Surrogate-model predictions

With ML-estimated r2SCAN+rVV10, we obtain for the P42/mnm MoO2(100)/Pnma Sr2Ge(100) interface (remark: this method failed a lab check: work of separation) a work of separation of 1.48 J/m².
Calculations on the I4/mcm CuAl2(211)/Pm-3m CoAl(110) interface with ML-estimated r2SCAN+rVV10 yield a work of separation of 3.51 J/m².
With ML-estimated r2SCAN+rVV10, we obtain for the I4/mmm MoSi2(001)/P21/m HfSe3(001) interface (remark: this method failed a lab check: work of separation) a work of separation of 0.85 J/m².
With ML-estimated r2SCAN+rVV10, we obtain for the P-31m Ta2N(10-10)/C2/m Ta2Te3(20-1) interface a work of separation of 1.51 J/m².
Calculations on the R-3m Sb2Te3(0001)/Fm-3m SrSe(100) interface with ML-estimated r2SCAN+rVV10 yield a work of separation of 0.32 J/m².
Calculations on the P4/nmm HfSiS(001)/Fdd2 Au2O3(110) interface with ML-estimated r2SCAN+rVV10 (remark: this method failed a lab check: work of separation) yield a work of separation of 1.88 J/m².
With ML-estimated r2SCAN+rVV10, we obtain for the Pm-3n V3Ge(100)/Pm-3m Ni3Ge(100) interface a work of separation of 4.87 J/m².
Calculations on the R-3m Bi(0001)/P63/mcm Nb5N6(0001) interface with ML-estimated r2SCAN+rVV10 yield a work of separation of 1.44 J/m².